Surrogate-model predictions for materials that may not exist (not calculations).

compound  space group  method  remark  highest optical phonon frequency at Γ [cm⁻¹]
monoclinic AgBeScSe3  P21/m  ML-r²SCAN+rVV10  without LO-TO splitting  517
monoclinic Ge2LaO7Sc  P21/c  ML-HSE06  without LO-TO splitting  888
monoclinic Al2CaCuF10  P21  ML-r²SCAN  without LO-TO splitting  708
ScGaSiO5  P21/c  ML-r²SCAN  without LO-TO splitting  1033
MgFe2O4  Cmcm  ML-r²SCAN+U  without LO-TO splitting  681
trigonal MnMoNiO6  P-31c  ML-r²SCAN+U  without LO-TO splitting  794
Ca3CrN4  Pmn21  ML-r²SCAN  without LO-TO splitting  873
orthorhombic GdHgRbSe3  Cmcm  ML-r²SCAN+rVV10  without LO-TO splitting  194
rhombohedral Ba3MgO6Rh  R-3c  ML-r²SCAN  without LO-TO splitting  587
orthorhombic AgInSTe  I212121  ML-r²SCAN+rVV10  without LO-TO splitting  295
trigonal GaO3Si  P-31m  ML-r²SCAN  without LO-TO splitting  905
orthorhombic Cu2FeGeS4  Pmma  ML-r²SCAN  without LO-TO splitting  380